ML-r2SCAN+rVV10 predicts that O26H46Si2 [P-1] has an energy separation between the two highest valence bands of 0.02 eV.
ML-r2SCAN+rVV10 predicts that Bi₂KRbSn₂ [P3m1, No. 156] has an energy separation between the two highest valence bands of 0.53 eV.
ML-r2SCAN predicts that La₂Li₃O₂₂S₃Ta₃Ti₂ [Pbcm, No. 57] has an energy separation between the two highest valence bands of 0.00 eV.
ML-r2SCAN gives Be₃Ca₄H₁₄ [P6̄2m, No. 189] an energy separation between the two highest valence bands of 0.17 eV.